Formula  Space group  Functional  Static dielectric constant ε0
SnGeOF2  C2/m, #12  ML-r2SCAN and r2SCAN+rVV10  12.0